These calculated values have been blurred a little, so none is exact

compound; space group; case; method; remark; migration barrier (along [0 0 1]) [eV]
HfZrO4; -; Sb_int carrying total charge -1, ordered ferroelectric; approximate r2SCAN; In r2SCAN a form with the displaced host atom further from the guest, or the host further rearranged, lies up to 0.4 eV below the lowest compact form; 0.71
HfO2; Pca21; sulfur migration by the vacancy mechanism, polar orthorhombic, on O's site, paired with a vacancy of O, charge +2; approximate HSE06; -; 1.54